{"compound": "Hf₃Nb on a-SiO₂", "method": "ML-r2SCAN", "remark": "a learned potential made the glass; this method failed a lab check", "Φm,eff [eV]": 3.73}
{"compound": "Re₂P deposited on germanium(111)", "method": "ML-r²SCAN with HSE06 band edges", "remark": "this method failed a lab check", "ΦBn [eV]": 0.61}
{"compound": "monoclinic CuAl(11-2) with a cubic thallium bromide (110) overlayer", "method": "ML-r²SCAN+rVV10", "remark": "this method failed a lab check", "work of separation [J m⁻²]": 0.83}
{"compound": "K₂TiW₂TeO₁₂", "space_group": "C2/m", "method": "ML-HSE06", "estimated bandgap [eV]": 4.17}
{"compound": "Mg₂GeTe₄(100) slab", "space_group": "I-42m", "method": "ML-r²SCAN+rVV10", "γ_surf [J m⁻²]": 0.40}
{"compound": "Lu₃InN(221) slab", "space_group": "Pm-3m", "method": "ML-r2SCAN", "work function [eV]": 3.44}
{"compound": "Hf2ON2", "space_group": "C2", "system": "(11-2) surface", "method": "ML-RPBE", "N adsorption energy (RPBE) [eV]": 1.38}
{"compound": "ZrGe2 on GaSb(001)", "method": "ML-r2SCAN", "areal energy density of the interface [J m⁻²]": 0.49}